Estimates for ideal, clean interfaces

Fm-3m Cs2PtCl6(100) on Pnna GeAsSe(001) was studied in ML-estimated r2SCAN+rVV10, where its work of separation equals 0.2 J/m^2. Within ML-estimated r2SCAN+rVV10, SrO (100) with a Sr (10-11) overlayer (remark: this method failed a lab check: work of separation) is found to have a work of separation of 0.5 J/m^2. bcc W (110) with a ThTe (110) overlayer was studied in ML-estimated r2SCAN+rVV10, where its work of separation equals 3 J/m^2. SrCl2 (110) with a KPrTe2 (10-14) overlayer was studied in ML-estimated r2SCAN+rVV10, where its work of separation equals 0.5 J/m^2. Within ML-estimated r2SCAN+rVV10, YH2 (110) with a K (110) overlayer is found to have a work of separation of 0.6 J/m^2. Within ML-estimated r2SCAN+rVV10, Pm-3m HoTl(100) on P42/nmc HfO2(001) (remark: this method failed a lab check: work of separation) is found to have a work of separation of 2.6 J/m^2. FeNi3 (111) with a HfSi2 (010) overlayer was studied in ML-estimated r2SCAN+rVV10, where its work of separation equals 4.7 J/m^2. Within ML-estimated r2SCAN+rVV10, Tb2O2Te (103) with a CuAu3 (110) overlayer (remark: this method failed a lab check: work of separation) is found to have a work of separation of 1.4 J/m^2. Within ML-estimated r2SCAN+rVV10, BaSnF6 (01-12) with an Au (110) overlayer (remark: this method failed a lab check: work of separation) is found to have a work of separation of 0.5 J/m^2. Within ML-estimated r2SCAN+rVV10, NbGa3 (101) with a TaTe2 (20-1) overlayer is found to have a work of separation of 1.1 J/m^2. Ir2P (100) with a Pb (110) overlayer was studied in ML-estimated r2SCAN+rVV10, where its work of separation equals 3 J/m^2. Within ML-estimated r2SCAN+rVV10, Pm-3m HoTl(110) on Pca21 ZrO2(110) (remark: this method failed a lab check: work of separation) is found to have a work of separation of 2.5 J/m^2.